Surrogate-model predictions

[ML-estimated HSE06] α-Al2O3 (R-3c), Be on Al's site next to interstitial Cr: binding energy for Be_Al(-1) + Cr_i(-1) → Be_Al–Cr_i(-2) = 0.11 eV
[estimated HSE06] β-Ga2O3, 1NN complex of a vacancy left by a missing Ga atom with Sc at a site normally held by Ga: Fermi-level-dependent binding energy at the host's own trapped hole's level = -0.61 eV
[ML-estimated HSE] elemental silicon-I, Sn on a lattice site next to vanadium on a lattice site (remark: shallow levels aren't counted): transition level above valence band (+1/0) = 0.68 eV
[ML-HSE06] beta-Si3N4 (P63/m), substitutional cadmium on the silicon sublattice paired with titanium in place of one silicon atom: energy gain upon Cd_Si(0) + Ti_Si(0) → Cd_Si–Ti_Si(0) = 0.38 eV
[ML-HSE06] HfZrO4 (Pc), Mg_Hf-V_Hf complex, an ordered alloy: binding energy, neutral complex from neutral partners = 1.62 eV
[ML-HSE06] A-type La2O3, nearest-neighbour pair of N on the O sublattice and C at a site normally held by La (remark: shallow levels aren't counted): transition level above valence band (+5/+4) = 1.55 eV
[ML-HSE06] cubic InP (F-43m), nearest-neighbour configuration of a single F interstitial and In substituting for P (remark: shallow levels aren't counted): ε(0/-1) referenced to the valence band edge = 0.85 eV
[ML-HSE06] wurtzite GaN, Na in place of one Ga atom beside a Mg atom occupying a Ga site: binding energy (positive if they attract) (Mg_Ga(-1) + Na_Ga(-1) → Mg_Ga–Na_Ga(-2)) = -0.18 eV
[ML-estimated HSE06] rhombohedral LaAlO3, nearest-neighbour configuration of substitutional Li on the La site and a single As atom replacing La (remark: shallow levels aren't counted): E(+2/+1) − E_VBM = 0.54 eV
[ML-estimated HSE06] monoclinic HfO2, C_O-Cr_i pair: pair binding energy (C_O(+6) + Cr_i(+2) → C_O–Cr_i(+8)) = -1.79 eV
[ML-estimated HSE06] zinc-blende ZnS, complex of a Sr atom occupying a Zn site and Ta at a Zn site: complex binding energy, Sr_Zn(0) + Ta_Zn(0) → Sr_Zn–Ta_Zn(0) = 0.13 eV
[ML-HSE06] cubic Sc2O3 (Ia-3), F_O-Cu_i pair: complex binding energy for total charge +2 = -0.12 eV